Estimated by a model fitted to DFT

- film of diplatinum silicide (100) on Ba$_{3}$P$_{4}$(110): ML-predicted r2SCAN+rVV10 (remark: this method failed a lab check: work of separation) interface separation energy 1.7 J/m2
- film of LiPd(10-10) on tin(101): ML-predicted r2SCAN+rVV10 interface separation energy 2.5 J/m2
- film of nickel antimonide (10-10) on Y$_{3}$Ge$_{4}$(001): ML-predicted r2SCAN+rVV10 interface separation energy 1.7 J/m2
- Ta-ended ditantalum nitride (0001) (ε-Fe2N type) covered by Al$_{3}$Sc(111): ML-predicted r2SCAN+rVV10 (remark: this method has passed no lab check, and failed one on pairs that react) work of interfacial separation per unit area 4.5 J/m2
- Fm-3m ThGe(100) on I4/mcm Mo5Si3(100): ML-predicted r2SCAN+rVV10 interface separation energy 3.1 J/m2
- film of pentatungsten trisilicide (110) on trinickel silicide (110): ML-predicted r2SCAN+rVV10 interface separation energy 5.4 J/m2
- Pm-3n Mo3Si(111) on Fm-3m K2S(111): ML-predicted r2SCAN+rVV10 (remark: this method failed a lab check: work of separation) interface separation energy 1 J/m2
- film of cubic lanthanum(111) on Ta$_{2}$AlC(0001): ML-predicted r2SCAN+rVV10 interface separation energy 3.4 J/m2
- WC-ended ditungsten carbide (110) (ζ-Fe2N type) covered by barium(110): ML-predicted r2SCAN+rVV10 (remark: this method has passed no lab check, and failed one on pairs that react) work of interfacial separation per unit area 2.2 J/m2
- film of copper gallium sulfide (101) on RbLuSe$_{2}$(10-14): ML-predicted r2SCAN+rVV10 interface separation energy 0.6 J/m2
- Pnnm CrB4(001) on Im-3m Ta(100): ML-predicted r2SCAN+rVV10 interface separation energy 4.8 J/m2
- Fd-3m LaPt2(110) on P21/m ZrSe3(001): ML-predicted r2SCAN+rVV10 (remark: this method failed a lab check: work of separation) interface separation energy 1.6 J/m2
- film of nickel ditelluride (0001) on BaAu$_{2}$P$_{4}$(011): ML-predicted r2SCAN+rVV10 (remark: this method failed a lab check: work of separation) interface separation energy 0.7 J/m2
- film of Mo$_{2}$GaC(0001) on perovskite calcium stannate (001): ML-predicted r2SCAN+rVV10 (remark: this method failed a lab check: work of separation) interface separation energy 3.3 J/m2
- film of ZrW$_{2}$(110) on CaMg$_{2}$As$_{2}$(0001): ML-predicted r2SCAN+rVV10 (remark: this method failed a lab check: work of separation) interface separation energy 2.2 J/m2
- I4/mcm Hf2Si(101) on R-3m CaGa2As2(10-14): ML-predicted r2SCAN+rVV10 (remark: this method failed a lab check: work of separation) interface separation energy 2 J/m2
- film of nickel germanide (001) on hexagonal cadmium sulfide (10-10): ML-predicted r2SCAN+rVV10 (remark: this method failed a lab check: work of separation) interface separation energy 0.9 J/m2
- Pb(001) on BaSO4(100) (baryte structure): ML-predicted r2SCAN+rVV10 (remark: this method failed a lab check: a work of adhesion's change between two substrates) work of interfacial separation per unit area 0.4 J/m2
- film of Nb$_{4}$AlC$_{3}$(0001) on yttrium orthoferrite (110): ML-predicted r2SCAN+rVV10 (remark: this method failed a lab check: work of separation) interface separation energy 3 J/m2
- Fm-3m Pb(111) on P21212 Pd7Se4(010): ML-predicted r2SCAN+rVV10 interface separation energy 1.9 J/m2
- film of Sr$_{3}$Ti$_{2}$O$_{7}$(001) on Ca$_{3}$BN$_{3}$(110): ML-predicted r2SCAN+rVV10 interface separation energy 0.7 J/m2
- P63/mmc Be(0001) on Pbam Pb3O4(110): ML-predicted r2SCAN+rVV10 (remark: this method failed a lab check: work of separation) interface separation energy 0.9 J/m2
- film of lutetium titanate (110) on cubic lead titanate (110): ML-predicted r2SCAN+rVV10 interface separation energy 1.2 J/m2
- film of Ir$_{3}$Ge$_{7}$(100) on sodium bromide (110): ML-predicted r2SCAN+rVV10 (remark: this method failed a lab check: work of separation) interface separation energy 0.5 J/m2